Estimates only: a machine-learned model predicted what each named method would give, and no value below is a calculation or measurement. Some random noise has been added.

For diamond cubic Si containing one S atom in an interstitial position attached to the Se4V complex, the ML-predicted HSE06 capture energy (drop in energy on adding one neutral interstitial to the neutral cluster) is 0.65 eV.
Question: For H_i–W_i in zinc-blende gallium arsenide (F-43m), what is the pair binding energy (energy cost of separating the pair) for neutral defects in ML-predicted HSE06? Answer: 1.8 eV.
Based on ML-predicted r2SCAN, the energy of segregation (dopant at the optimal interface site minus dopant in the semiconductor) for substitutional Zn at the interface of LaGe on Si(110) (remark: an idealized interface) is estimated at -2.04 eV.
The ML-predicted r2SCAN number for the work of separation after relaxation of RuAl(110) on YOF(0001) (rhombohedral oxyfluoride type) with an amount of N equivalent to 0.88 ML where the two meet (remark: not checked against measurements) is 0.3 J/m^2.
Estimated sequential binding energy (energy with which the preformed neutral cluster holds one further neutral interstitial) for the In3V cluster in diamond cubic Si (Fd-3m) with interstitial W attached (ML-predicted HSE06): 1.3 eV.
The ML-predicted r2SCAN number for the best-site segregation energy of the Hf_i defect at the boundary between Ge(111) and a film of Tl (hcp) (remark: an idealized interface) is -1.94 eV.
The predicted binding energy (positive if they attract) (between neutral defects) for Ru on Zn's site next to interstitial H in ZnTe (F-43m), using ML-predicted HSE06, is about 2.1 eV.
We report the ML-predicted r2SCAN relaxed separation work for Sn(100) bonded to HfGeO4(001) (scheelite type) with 1 ML of Cl in between (remark: not checked against measurements) as 0.01 J/m^2.
In the case of a defect pair of a zinc dopant on a silicon site and a tin dopant on a silicon site in zinc-blende SiGe (ordered mixed crystal), the association energy (neutral defects, energy cost of separating the pair) from ML-predicted HSE06 is 0.2 eV.
Turning to an interface holding B at 1/2 monolayer coverage between Tl(0001) and TiC(001) (rock salt type) (remark: not checked against measurements), the ML-predicted r2SCAN work of separation amounts to 1.27 J/m^2.
Going by ML-predicted r2SCAN, the relaxed adhesion energy (work per area to split the interface, minimized over which surface keeps the impurity) for Tl(0001) on NbB(111) (CrB type) with C at a coverage of 1.38 ML trapped beneath the film (remark: not checked against measurements) should be 0.40 J/m^2.
The value we adopt for the ML-predicted r2SCAN+rVV10 relaxed work of separation (cost per unit area of detaching the film, with the impurity on the more favourable face) of Rh(001) on O-terminated PdCoO2(0001) (delafossite type) with 13.4 Ti atoms per square nanometre where the two meet (remark: this method has passed no lab check, and failed one on pairs that react) is 6.7 J/m^2.
In the ML-predicted HSE06 description of a W(i)-Ag(i) pair in rutile germanium(IV) oxide, the binding energy (positive if they attract) (between neutral defects) is about 0.96 eV.
Going by ML-predicted HSE06, the binding energy (positive if they attract) (between neutral defects) for an interstitial W atom next to an interstitial W atom in cubic calcium difluoride should be 0.7 eV.
